Estimates for ideal, clean interfaces

Calculations on Pca21 PtGeSe(010) on Pnma CaH2(011) with estimated r2SCAN+rVV10 yield a work of separation of 0.84 J/m².
Calculations on P6/mmm FeSn (10$\bar{1}$0) on top of P6$_3$/mmc Nb$_2$GaC (0001) with estimated r2SCAN+rVV10 yield a work of separation of 3.57 J/m².
Calculations on R-3m KPrO2(10-14) on Fm-3m TmN(100) with estimated r2SCAN+rVV10 yield a work of separation of 0.74 J/m².
Calculations on C2/m Al$_2$O$_3$ (100) on top of Fd$\bar{3}$m CoAl$_2$O$_4$ (100) with estimated r2SCAN+rVV10 yield a work of separation of 1.29 J/m².
Calculations on I4/mmm TaNi$_2$ (001) on top of Fdd2 TiP$_2$S$_6$ (110) with estimated r2SCAN+rVV10 (remark: this method failed a lab check: work of separation) yield a work of separation of 2.35 J/m².
With estimated r2SCAN+rVV10, we obtain for Pnma Cr$_3$C (010) on top of P6$_3$mc CdBr$_2$ (0001) [4H polytype] (remark: this method failed a lab check: work of separation) a work of separation of 0.75 J/m².
With estimated r2SCAN+rVV10, we obtain for I4/mcm W$_2$B (001) on top of Fdd2 Au$_2$O$_3$ (010) (remark: this method failed a lab check: work of separation) a work of separation of 6.51 J/m².
With estimated r2SCAN+rVV10, we obtain for P$\bar{4}$2$_1$m BaS$_3$ (100) on top of Cmcm BaZnOS (110) a work of separation of 1 J/m².
With estimated r2SCAN+rVV10, we obtain for P4$_2$/mnm TaO$_2$ (100) on top of I4/mmm TiAl$_3$ (101) a work of separation of 2.05 J/m².
With estimated r2SCAN+rVV10, we obtain for P2$_1$/m ZrTe$_3$ (10$\bar{1}$) on top of I4/m Zr$_5$Te$_4$ (100) a work of separation of 0.87 J/m².
Calculations on P4$_2$/mnm Ti$_2$N (110) on top of C2/m Hf$_2$Te (001) with estimated r2SCAN+rVV10 yield a work of separation of 2.29 J/m².
With estimated r2SCAN+rVV10, we obtain for Fm$\bar{3}$m ScAs (100) on top of Fddd TiSi$_2$ (111) a work of separation of 1.04 J/m².
Calculations on Fm$\bar{3}$m YSe (100) on top of Pa$\bar{3}$ PtP$_2$ (100) with estimated r2SCAN+rVV10 (remark: this method failed a lab check: work of separation) yield a work of separation of 2.49 J/m².
With estimated r2SCAN+rVV10, we obtain for Fm$\bar{3}$m Rh (100) on top of P4$_2$/mnm CrO$_2$ (110) a work of separation of 2.31 J/m².
With estimated r2SCAN+rVV10, we obtain for P3$_1$21 BaZnO$_2$ (01$\bar{1}$2) on top of P6$_3$mc InN (11$\bar{2}$0) a work of separation of 1.47 J/m².
With estimated r2SCAN+rVV10, we obtain for a film of Al (111) on GaPO$_4$ (01$\bar{1}$2) (berlinite structure) (remark: this method failed a lab check: a work of adhesion's change between two substrates) a work of separation of 1.35 J/m².